Estimates, from a fitted model

For each compound: ML-estimated bandgap [eV]; ML-estimated Debye temperature [kelvins]; ML-estimated heat of formation [eV/atom]
Sr<sub>0.8</sub>Ba<sub>0.2</sub>O is 4.9 382 -3.01
Cd<sub>0.96</sub>Zn<sub>0.04</sub>S is 2.5 219 -0.79
GdP<sub>3</sub>Sr<sub>3</sub> is 1.2 277 -1.38
AgBr<sub>6</sub>Rb<sub>2</sub>Sb is 2.1 142 -1.19
TlBr<sub>0.2</sub>Cl<sub>0.8</sub> is 3.1 131 -1.03
Li<sub>2</sub>Se<sub>3</sub>Zn<sub>2</sub> is 3.0 286 -1.09
NdAgGeS4 is 2.6 251 -1.13
N<sub>2</sub>OTa is 1.9 409 -1.32